Ho₂H₈O₇ has a room-temperature ML-estimated band gap of 5.9 eV.
Ag₃SbSe₃ (space group P2₁3) has a room-temperature ML-estimated band gap of 1.4 eV.
Pb₂MgTe₀.₉Se₀.₁O₆ has a room-temperature ML-estimated band gap of 3.5 eV.
HTl has a room-temperature ML-estimated band gap of 2.5 eV.
Sn₀.₉₉Ta₀.₀₁O₂ has a room-temperature ML-estimated band gap of 4.1 eV.
HgAgSeBr has a room-temperature ML-estimated band gap of 1.7 eV.
ZnCu₂SnTe₂.₆S₁.₄ has a room-temperature ML-estimated band gap of 0.9 eV.
Sn1.95Se0.05SI2 has a room-temperature ML-estimated band gap of 1.9 eV.